SrF₄ (P2₁/m); ML-r2SCAN; static dielectric constant 15.1
(021)-oriented LaPdSr₂ surface (Cmcm); ML-LDA; workfunction 2.75 eV
HfNbSi₂SbSe (P4/nmm); ML-r2SCAN; bulk modulus 118 GPa
amorphous Se8Ge12S80; ML-r2SCAN+D3 (remark: a learned potential made the glass); estimated Eg excluding tail states 2.38 eV
Au(111)/Y₂Si₂O₇(110); ML-r2SCAN+rVV10 with HSE06 band edges; n-type Schottky barrier height 3.41 eV
CaPdCu (P6₃/mmc); ML-HSE06; estimated band-gap energy 0.00 eV
amorphous Mg–Si–La–O–N (21 at.% Mg, 18.4 at.% Si, 3.4 at.% La, 45.8 at.% O and 11.4 at.% N); ML-HSE06 (remark: a learned potential made the glass); estimated energy gap including band tails 4.33 eV
K2PdF4 (P21/c); ML-HSE06; ε_inf 2.18
CaGeO3 (Pnma), F on O's site; ML-HSE06 (remark: further charges may be stable); (0/+1) donor level above the valence band 3.88 eV
Ca₂NbTi₄Ge₃ (P4̄m2); ML-r2SCAN; bulk modulus 87 GPa
NdSc2P3 (R3); ML-r2SCAN (remark: 4f levels left out); estimated band-gap energy 0.00 eV
amorphous SiO2/HfO2 with an oxide layer of 75% Cs and 25% Ca; ML-r2SCAN (remark: a learned potential made the glass; this method failed a lab check; the HfO2 is largely crystalline); change in threshold voltage -1.981 V
La5PSe4 (I4/mmm); ML-r2SCAN; formation energy from the elements -2.19 eV per atom
Mo₃B₄O₁₅ (Pm), Mo self-interstitial (Moᵢ), growth conditions giving the lowest defect formation energy; ML-r2SCAN+rVV10 with HSE06 band edges (remark: further charges may be stable); midgap formation energy 1.02 eV
FrCdGe₂SbAs₂ (P4̄); ML-HSE06+D3; formation energy from the elements -0.15 eV per atom
Ag(001) on YTaO4(010) (M′-fergusonite structure); ML-r2SCAN+rVV10 with HSE06 band edges; n-type Schottky barrier height 1.03 eV